# ML estimates

[ML-HSE06 + SOC] InAs0.9375Sb0.0625/Al0.6875Ga0.3125Sb on AlP0.3125Sb0.6875(110) (remark: this method failed a lab check): electron barrier from the first layer into the second layer = 1.0 eV